1. YScO3(100)/Ge(111) heterojunction, lattice match 3: ML-r²SCAN+rVV10 with HSE06 band edges valence band discontinuity ΔEv (positive if higher in YScO3) -3.8 eV
2. P42/nmc Zn3P2(001) on F-43m GaAs(100): ML-r²SCAN+rVV10 with HSE06 band edges valence band discontinuity ΔEv (positive if higher in Zn3P2) 0.0 eV
3. P3121 Te(10-10) on Cmcm InI(010): ML-r²SCAN+rVV10 with HSE06 band edges valence band discontinuity ΔEv (positive if higher in Te) 0.0 eV
4. TaON(11-1)/AgSbF6(100) heterojunction: ML-r²SCAN+rVV10 with HSE06 band edges valence band discontinuity ΔEv (positive if higher in TaON) 1.5 eV
5. Ba2ZnAs2(010)/LaTaO4(001) heterojunction, lattice match 2: ML-r²SCAN+rVV10 with HSE06 band edges valence band discontinuity ΔEv (positive if higher in Ba2ZnAs2) 3.6 eV
6. Ca2Sn(100)/Y3Al5O12(110) heterojunction: ML-r²SCAN+rVV10 with HSE06 band edges valence band discontinuity ΔEv (positive if higher in Ca2Sn) 4.9 eV
7. HfSe3(101)/TiO2(110) (P4_2/mnm) heterojunction: ML-r²SCAN+rVV10 with HSE06 band edges valence band discontinuity ΔEv (positive if higher in HfSe3) 2.9 eV
8. Pmn21 Cu3PSe4(010) on Pnnm FeP2(101): ML-r²SCAN+rVV10 with HSE06 band edges valence band discontinuity ΔEv (positive if higher in Cu3PSe4) 0.2 eV
9. F-43m CdTe(111)B on I41/a BaMoO4(101): ML-r²SCAN+rVV10 with HSE06 band edges valence band discontinuity ΔEv (positive if higher in CdTe) 3.0 eV
10. Ca2Si(001)/TlI(111) heterojunction: ML-r²SCAN+rVV10 with HSE06 band edges valence band discontinuity ΔEv (positive if higher in Ca2Si) 1.8 eV
11. Li2ZrF6(10-10)/BaSnO3(100) heterojunction: ML-r²SCAN+rVV10 with HSE06 band edges valence band discontinuity ΔEv (positive if higher in Li2ZrF6) -3.9 eV
12. CaO2(001)/CdTe(110) heterojunction, lattice match 2: ML-r²SCAN+rVV10 with HSE06 band edges valence band discontinuity ΔEv (positive if higher in CaO2) -1.1 eV
13. Rb2S3(100)/SnSe(010) (Cmcm) heterojunction: ML-r²SCAN+rVV10 with HSE06 band edges valence band discontinuity ΔEv (positive if higher in Rb2S3) -1.1 eV
14. Li3TaO4(001)/AlTaO4(010) heterojunction: ML-r²SCAN+rVV10 with HSE06 band edges valence band discontinuity ΔEv (positive if higher in Li3TaO4) -0.4 eV
15. NaCl(110)/rhombohedral Al2O3(0001) heterojunction: ML-r²SCAN+rVV10 with HSE06 band edges valence band discontinuity ΔEv (positive if higher in NaCl) 0.0 eV
16. HfGeTe4(010)/Sb2S3(101) heterojunction, lattice match 2: ML-r²SCAN+rVV10 with HSE06 band edges valence band discontinuity ΔEv (positive if higher in HfGeTe4) 1.3 eV